These notes report only estimates from a machine-learned model of what the named methods would give, not calculations or measurements. Some random noise has been added.

For indium(101)/Al-terminated Ta₂AlC(0001) (211 MAX type) with hydrogen impurities at 9.2e14 cm⁻² between film and substrate (remark: not checked against measurements), the work of separation (relaxed separated slabs minus the joined interface, per unit area, with the impurity on its preferred side) at the ML-predicted DFT (r2SCAN) level of theory is 0.5 J/m².
Within the ML-predicted DFT (r2SCAN) approximation, the relaxed interfacial work of separation for an overlayer of Cu₃Au(111) on iridium oxide (101) (rutile type) with fluorine at 0.56 monolayer coverage at the buried interface (remark: not checked against measurements) takes the value about 1.48 J/m².
With exchange and correlation described by ML-predicted DFT (r2SCAN), the interfacial work of separation (both surfaces relaxed, impurity retained by the one that binds it more strongly) for the titanium nitride (001)/thorium dioxide (110) (fluorite type) interface with a sheet density of 1.3e15 carbon atoms per cm² (remark: not checked against measurements) is about 0.31 J/m².
Note on the tungsten(110)/Co-terminated cobalt monosilicide (111) (FeSi type) stack with 3.0 atoms of fluorine per square nanometre between the layers (remark: this method has passed no lab check, and failed one on pairs that react): relaxed separation energy per unit area with ML-predicted r2SCAN+rVV10 is 3.2 J/m².
The value we adopt for the ML-predicted r2SCAN+rVV10 relaxed work of separation (impurity left on the energetically preferred surface) of osmium(0001) deposited over carbon impurities at 9.2e14 cm⁻² on yttrium fluoride (001) (β-YF3 type) (remark: this method failed a lab check: a work of adhesion's change between two substrates) is 0.5 J/m².
Our ML-predicted r2SCAN+rVV10 estimate of the work of separation after relaxation for the niobium(110)/hafnium oxide (1̄11) (baddeleyite structure) stack with 4.6 atoms of boron per square nanometre between the layers (remark: this method failed a lab check: a work of adhesion's change between two substrates) is 2.0 J/m².
[ML-predicted r2SCAN+rVV10] The work of separation for indium(101) on rhodium silicide (110) (FeSi type) with oxygen at a coverage of 1.20 ML trapped beneath the film (remark: this method has passed no lab check, and failed one on pairs that react) is 2.4 J/m².
The ML-predicted DFT (r2SCAN) value of the relaxed separation work (lower of the values for leaving the impurity on the film or on the substrate) for a film of palladium(111) on hafnium oxide (210) (polar orthorhombic hafnia structure) with 1.2e15 atoms/cm² of silicon at the interface (remark: not checked against measurements) is 0.9 J/m².
In the case of ruthenium(0001) bonded to Ti-terminated lead titanate (100) (tetragonal perovskite type) with 9.2 atoms of carbon per square nanometre in between (remark: this method failed a lab check: a work of adhesion's change between two substrates), the relaxed film-substrate work of separation from ML-predicted r2SCAN+rVV10 is 1.96 J/m².
With the ML-predicted r2SCAN+rVV10 functional, the impurity-modified work of separation for the nickel monoaluminide (110)/Al-terminated Ti₂AlC(0001) (211 MAX type) junction incorporating nitrogen at a coverage of 1/4 ML (remark: this method has passed no lab check, and failed one on pairs that react) works out to about 2.01 J/m².
Next is B-terminated tantalum diboride (0001) (aluminium diboride type) coated with copper(111), with 6.7 atoms/nm² of boron at the boundary (remark: not checked against measurements), where ML-predicted DFT (r2SCAN) puts the interfacial work of separation at 2.0 J/m².
ML-predicted r2SCAN+rVV10 puts the interfacial work of separation for the nickel(111)-on-zinc aluminate (001) (spinel type) interface carrying oxygen impurities at 6.2e14 cm⁻² (remark: this method failed a lab check: a work of adhesion's change between two substrates) at 1.23 J/m².
ML-predicted DFT (r2SCAN) relaxed work of separation (cost per unit area of detaching the film, with the impurity on the more favourable face) for copper(001) bonded to silicon carbide (112̄0) (4H structure) with 1/4 ML of oxygen in between (remark: not checked against measurements): 2.7 J/m².
Note that the ML-predicted r2SCAN+rVV10 relaxed work of adhesion for Al-terminated Ti₂AlN(0001) (211 MAX type) covered first with nitrogen impurities at 1.0e15 cm⁻² and then with Cu₃Au(111) (remark: this method has passed no lab check, and failed one on pairs that react) is 1.3 J/m².
The separation energy per unit area (after relaxation, impurity kept on the side that minimizes the energy) obtained with ML-predicted DFT (r2SCAN) for the interface between chromium(110) and zirconia(111) (baddeleyite structure) containing 8.1e14 atoms/cm² of oxygen (remark: not checked against measurements) is about 1.5 J/m².
This section concerns a film of indium(101) on disilicon dinitride oxide (010) (sinoite type) with magnesium at a coverage of 1.22 ML at the interface (remark: this method failed its lab check), whose separation energy per unit area (after relaxation, impurity kept on the side that minimizes the energy) in ML-predicted r2SCAN+rVV10 is about 1.5 J/m².
In ML-predicted r2SCAN+rVV10, the relaxed film-substrate work of separation associated with molybdenum(110) in contact with lanthanum oxychloride (001) (matlockite type) across an interface containing carbon at 0.42 monolayer coverage (remark: this method failed a lab check: a work of adhesion's change between two substrates) is 0.5 J/m².
